Surrogate-model predictions

Task: estimate the ML-estimated r2SCAN+rVV10 result for Sr2Ta2O7(010) [Cmcm] deposited on AgBr(100) [Fm-3m].
Answer: work of separation 0.5 J/m²

Task: estimate the ML-estimated r2SCAN+rVV10 result for ZrTe3(001) [P21/m] deposited on KLaO2(0001) [R-3m] (remark: this method failed a lab check: work of separation).
Answer: work of separation 0.4 J/m²

Q: What does ML-estimated r2SCAN+rVV10 give for Fe(110) [Im-3m] deposited on CdP2(110) [Pna21] (remark: this method failed a lab check: work of separation)?
A: The work of separation is 2.4 J/m².

Q: What does ML-estimated r2SCAN+rVV10 give for BiFeO3(11-20) [R3c] deposited on GaP(110) [F-43m]?
A: The work of separation is 1.6 J/m².

Q: What does ML-estimated r2SCAN+rVV10 give for Rh(001) on a W-terminated W2B(001) substrate (remark: this method has passed no lab check, and failed one on pairs that react)?
A: The work of separation is 6.7 J/m².

Task: estimate the ML-estimated r2SCAN+rVV10 result for Ni3Ge(100) [Pm-3m] deposited on Nb3Se4(10-10) [P63/m].
Answer: work of separation 2.2 J/m²

Q: What does ML-estimated r2SCAN+rVV10 give for Cu(110) [Fm-3m] deposited on RbSmO2(0001) [R-3m] (remark: this method failed a lab check: work of separation)?
A: The work of separation is 0.4 J/m².

Task: estimate the ML-estimated r2SCAN+rVV10 result for Pm-3m TmTl(100) on Pnnm PtGe2(010).
Answer: work of separation 3 J/m²